# Learned estimates of DFT results for materials that may not exist (not simulated directly)

When a Te_Sb center in Rb3SmSb2 (space group Ia-3) (growth conditions most conducive to defect formation) is calculated with ML-r2SCAN with HSE06 band edges (remark: further charges may be stable), the defect formation energy with EF halfway between the VBM and CBM is 0.3 eV.
When an As_i center in Cu2MgSiSe2S2 (space group Fmm2) (growth conditions most conducive to defect formation) is calculated with ML-r2SCAN with HSE06 band edges (remark: further charges may be stable), the defect formation energy with EF halfway between the VBM and CBM is 3.0 eV.
We ran an ML model of the study of a defect (r2SCAN, against HSE06's band edges) on interstitial Ga in Si3SnO8 (space group P2) (remark: further charges may be stable) and found that its defect formation energy at mid-gap under the most favorable growth conditions is 2.0 eV.
We ran an ML model of the study of a defect (r2SCAN, against HSE06's band edges) on a H_i center in Hf3N4 (hafnium(IV) nitride) (space group Pnma) (remark: further charges may be stable) and found that its defect formation energy at mid-gap under the most favorable growth conditions is 0.8 eV.
We ran ML-r2SCAN+rVV10 with HSE06 band edges on Sb on Te's site in CdAlSbTe (space group R3m) (in the growth that favours it most) (remark: further charges may be stable) and found that its defect formation energy with EF halfway between the VBM and CBM is 0.2 eV.
When a Li_Sr center in Sr2Si (distrontium silicide) (space group Pnma) (growth conditions most conducive to defect formation) is calculated with ML-r2SCAN with HSE06 band edges (remark: further charges may be stable), the defect formation energy with EF halfway between the VBM and CBM is 0.7 eV.
When a V_Sn center in ordered Si0.5Sn0.5O2 (space group Cmmm) (growth conditions most conducive to defect formation) is calculated with ML-r2SCAN with HSE06 band edges (remark: further charges may be stable), the defect formation energy with EF halfway between the VBM and CBM is 6.9 eV.
We ran an ML model of the study of a defect (r2SCAN, against HSE06's band edges, with one trapped carrier's self-interaction removed) on N on Te's site in MgCdTe2 (space group I-42d) (remark: further charges may be stable) and found that its defect formation energy at mid-gap under the most favorable growth conditions is 2.0 eV.
When a H_i center in Mg2C3 (magnesium sesquicarbide) (space group Pnnm) is calculated with an ML model of the study of a defect (r2SCAN, against HSE06's band edges) (remark: further charges may be stable), the defect formation energy at mid-gap under the most favorable growth conditions is 1.6 eV.
We ran an ML model of the study of a defect (r2SCAN, against HSE06's band edges) on N on Ge's site in Lu6Zr2GeO15 (space group R3m) (remark: further charges may be stable) and found that its defect formation energy at mid-gap under the most favorable growth conditions is 4.9 eV.
When a Sc_S center in NbS3 (niobium trisulfide) (space group P-1) (growth conditions most conducive to defect formation) is calculated with ML-r2SCAN+rVV10 with HSE06 band edges (remark: further charges may be stable), the defect formation energy with EF halfway between the VBM and CBM is 2.2 eV.
We ran an ML model of the study of a defect (r2SCAN, against HSE06's band edges) on P on S's site in Ba2PdAl2Si3S12 (space group I4/mcm) (remark: further charges may be stable) and found that its defect formation energy at mid-gap under the most favorable growth conditions is 2.5 eV.
When a Pr_Mg center in Mg2SiS4 (space group Pnma) (growth conditions most conducive to defect formation) is calculated with ML-r2SCAN with HSE06 band edges (remark: further charges may be stable), the defect formation energy with EF halfway between the VBM and CBM is 0.8 eV.
We ran ML-r2SCAN with HSE06 band edges on a V_O center in BaMo3O10 (barium trimolybdate) (space group P21/c) (growth conditions most conducive to defect formation) (remark: further charges may be stable) and found that its defect formation energy with EF halfway between the VBM and CBM is -0.4 eV.
When a Mn_Mg center in majindeite (Mg2Mo3O8) (growth conditions most conducive to defect formation) is calculated with ML-r2SCAN with HSE06 band edges (remark: further charges may be stable), the defect formation energy with EF halfway between the VBM and CBM is 0.0 eV.
When a W_Ta center in SnTa2O6 (space group C2/c) (growth conditions most conducive to defect formation) is calculated with ML-r2SCAN with HSE06 band edges (remark: further charges may be stable), the defect formation energy with EF halfway between the VBM and CBM is 0.4 eV.
When a V_Cd center in ordered Mg0.5Cd0.5S (space group Pmn21) (growth conditions most conducive to defect formation) is calculated with ML-r2SCAN+rVV10 with HSE06 band edges (remark: further charges may be stable), the defect formation energy with EF halfway between the VBM and CBM is 2.1 eV.
When a N_O center in CaBi2O4 (space group C2/c) (growth conditions most conducive to defect formation) is calculated with ML-r2SCAN with HSE06 band edges (remark: further charges may be stable), the defect formation energy with EF halfway between the VBM and CBM is 3.3 eV.
We ran ML-r2SCAN with HSE06 band edges on an Al_Si center in Cu2CdSiSe4 (space group Pmn21) (growth conditions most conducive to defect formation) (remark: further charges may be stable) and found that its defect formation energy with EF halfway between the VBM and CBM is 0.2 eV.
We ran an ML model of the study of a defect (r2SCAN+rVV10, against HSE06's band edges) on a H_i center in MoSeBr (space group F-43m) (remark: further charges may be stable) and found that its defect formation energy at mid-gap under the most favorable growth conditions is 2.0 eV.
We ran ML-r2SCAN with HSE06 band edges on a N_O center in CaO (calcium oxide) (space group Fm-3m) (growth conditions most conducive to defect formation) (remark: further charges may be stable) and found that its defect formation energy with EF halfway between the VBM and CBM is 0.9 eV.
We ran an ML model of the study of a defect (r2SCAN, against HSE06's band edges) on a H_i center in CuI (copper(I) iodide) (space group Pnma) (remark: further charges may be stable) and found that its defect formation energy at mid-gap under the most favorable growth conditions is 1.4 eV.
We ran ML-r2SCAN+rVV10 with HSE06 band edges on a Se_Cl center in BeCl2 (beryllium chloride) (space group Ibam) (growth conditions most conducive to defect formation) (remark: further charges may be stable) and found that its defect formation energy with EF halfway between the VBM and CBM is 1.5 eV.
When P on S's site in CaZnOS (space group P63mc) is calculated with an ML model of the study of a defect (r2SCAN, against HSE06's band edges) (remark: further charges may be stable), the defect formation energy at mid-gap under the most favorable growth conditions is 1.1 eV.
We ran ML-r2SCAN+rVV10 with HSE06 band edges on interstitial Hg in ZnHgS2 (space group Cm) (in the growth that favours it most) (remark: further charges may be stable) and found that its defect formation energy with EF halfway between the VBM and CBM is 1.5 eV.
We ran ML-r2SCAN with HSE06 band edges on O vacancy in LiYSiO4 (space group Pnma) (in the growth that favours it most) (remark: further charges may be stable) and found that its defect formation energy with EF halfway between the VBM and CBM is 1.0 eV.
When Pd on Sb's site in AlSb (space group P63mc) (in the growth that favours it most) is calculated with ML-r2SCAN+rVV10 with HSE06 band edges (remark: further charges may be stable), the defect formation energy with EF halfway between the VBM and CBM is 2.7 eV.
We ran an ML model of the study of a defect (r2SCAN+rVV10, against HSE06's band edges) on interstitial Sb in CuGaGe2P4 (space group I-4) (remark: further charges may be stable) and found that its defect formation energy at mid-gap under the most favorable growth conditions is 4.4 eV.
When C on O's site in Sn5W8O22 (space group P63/m) (in the growth that favours it most) is calculated with ML-r2SCAN with HSE06 band edges (remark: further charges may be stable), the defect formation energy with EF halfway between the VBM and CBM is 3.6 eV.
When a Co_i center in Hf3Sc3Sn4Ge3Au7 (space group Cc) is calculated with an ML model of the study of a defect (r2SCAN, against HSE06's band edges) (remark: further charges may be stable), the defect formation energy at mid-gap under the most favorable growth conditions is 2.2 eV.
When a Lu_i center in LuPO4 (lutetium phosphate) (space group I41/a) (growth conditions most conducive to defect formation) is calculated with ML-r2SCAN with HSE06 band edges (remark: further charges may be stable), the defect formation energy with EF halfway between the VBM and CBM is 6.8 eV.
When Zn on Sb's site in Sb2S3 (space group C2/m) (in the growth that favours it most) is calculated with ML-r2SCAN+rVV10 with HSE06 band edges (remark: further charges may be stable), the defect formation energy with EF halfway between the VBM and CBM is 0.7 eV.